Compound  Theory  Remark  Result
Ge/InP interface grown on InP(001)  ML-HSE06 + spin-orbit coupling  this method failed a lab check  conduction band offset Ec(InP) − Ec(Ge) 0.20 eV
In0.1875Al0.5625Ga0.25Sb/AlGaSb (Al fraction 0.0625) interface grown on InAs(001)  ML-HSE06 + spin-orbit coupling  this method failed a lab check  conduction band offset Ec(Al0.0625Ga0.9375Sb) − Ec(In0.1875Al0.5625Ga0.25Sb) -0.36 eV
Hg0.0625Cd0.9375S0.3125Se0.5Te0.1875/InGaP (In fraction 0.875) interface grown on InP(001)  ML-HSE06 + spin-orbit coupling  this method failed a lab check  conduction band offset Ec(In0.875Ga0.125P) − Ec(Hg0.0625Cd0.9375S0.3125Se0.5Te0.1875) 0.33 eV
Al0.25Ga0.75As0.625Sb0.375/InAs0.5P0.5 on GaAs(110)  ML-HSE06 + spin-orbit coupling  this method failed a lab check  conduction band offset Ec(InAs0.5P0.5) − Ec(Al0.25Ga0.75As0.625Sb0.375) -0.51 eV
In0.0625Al0.1875Ga0.75As/InAs interface grown on InAs(001)  ML-HSE06 + spin-orbit coupling  this method failed a lab check  conduction band offset Ec(InAs) − Ec(In0.0625Al0.1875Ga0.75As) -0.33 eV
Zn0.1875Mg0.8125S0.5625Se0.4375/In0.0625Al0.8125Ga0.125As on ZnSe(001)  ML-HSE06 + spin-orbit coupling  this method failed a lab check  conduction band offset Ec(In0.0625Al0.8125Ga0.125As) − Ec(Zn0.1875Mg0.8125S0.5625Se0.4375) -0.02 eV
InP/InAlAs (In fraction 0.125) interface grown on In0.75Ga0.25P(001)  ML-HSE06 + spin-orbit coupling  this method failed a lab check  conduction band offset Ec(In0.125Al0.875As) − Ec(InP) 0.43 eV
InGaAs (In fraction 0.0625)/GaAsP (P fraction 0.625) interface grown on In0.625Al0.375As(001)  ML-HSE06 + spin-orbit coupling  this method failed a lab check  conduction band offset Ec(GaAs0.375P0.625) − Ec(In0.0625Ga0.9375As) 0.29 eV
HgMgSe (Hg fraction 0.4375)/Al0.75Ga0.25As0.125P0.875 interface grown on AlAs(001)  ML-HSE06 + spin-orbit coupling  this method failed a lab check  conduction band offset Ec(Al0.75Ga0.25As0.125P0.875) − Ec(Hg0.4375Mg0.5625Se) 0.55 eV
HgCdS (Hg fraction 0.0625)/CdMgSe (Cd fraction 0.6875) interface grown on Al0.0625Ga0.9375As(110)  ML-HSE06 + spin-orbit coupling  this method failed a lab check  conduction band offset Ec(Cd0.6875Mg0.3125Se) − Ec(Hg0.0625Cd0.9375S) 0.37 eV
InP/In0.4375Al0.4375Ga0.125P interface grown on GaAs(001)  ML-HSE06 + spin-orbit coupling  this method failed a lab check  conduction band offset Ec(In0.4375Al0.4375Ga0.125P) − Ec(InP) 0.33 eV
In0.125Al0.875As0.5625P0.4375/AlAs0.4375P0.1875Sb0.375 interface grown on GaAs(001)  ML-HSE06 + spin-orbit coupling  this method failed a lab check  conduction band offset Ec(AlAs0.4375P0.1875Sb0.375) − Ec(In0.125Al0.875As0.5625P0.4375) 0.02 eV